Properties predicted by machine learning for materials that may not exist:

Within ML-HSE06 on a learned potential's paths, Ca hopping between interstitial positions in cubic ZrCa4N4 [P-43m] (ion charge: 2, path: the easiest) is found to have a migration barrier of 0.6 eV.
bilayer NiS2Br2 was studied in ML-r2SCAN+rVV10 (remark: this method failed a lab check), where its work of separation equals 0.24 J/m².
Within ML-DFT-r2SCAN, Au7Zn5 [P-1] is found to have a predicted band gap of 0.0 eV.
Within ML-DFT-HSE06, an iron atom occupying a terbium lattice site in TbBi₂O₄Br [P4/mmm, No. 123] (remark: further charges may be stable; 4f levels left out) is found to have a transition level above valence band (0/-1) of 1.8 eV.
BAlGeO5 [C2/c] was studied in ML-DFT-r2SCAN, where its hole mass equals 2.3 m_e.
the monoclinic LiZnPCr2HfO8(001) surface [C2/m] was studied in ML-DFT-r2SCAN, where its adsorption energy of F by r2SCAN equals -0.6 eV.
Within ML-DFT-r2SCAN, the amorphous SiO2/HfO2 interface modified by an oxide layer of 75 at.% Ra and 25 at.% Al on a cation basis (remark: a learned potential made the glass; this method failed a lab check; the HfO2 is largely crystalline) is found to have a threshold shift of -0.88 V.
Within ML-r2SCAN+rVV10, orthorhombic NiCrMnSe6 [Pmmm] is found to have a shear modulus of 22 GPa.
A neutral O vacancy defect (v_O) in cubic Al5Bi3O12 [Ia-3d] (μ_O at the O-rich limit) was studied in ML-DFT-r2SCAN, where its formation energy equals 5.4 eV.
Rh3Tl on amorphous HfSiO4 with 2 O/nm² between them was studied in ML-DFT-r2SCAN (remark: a learned potential made the glass), where its unrelaxed work of separation equals 1.0 J/m².
Within ML-r2SCAN+rVV10, cubic CoBaCsF6 [F-43m] is found to have a hole mass of 33 m_e.
orthorhombic Ni6WV [Pmm2] was studied in ML-PBEsol with spin–orbit coupling, where its resistivity at 300 K equals 32 μΩ cm.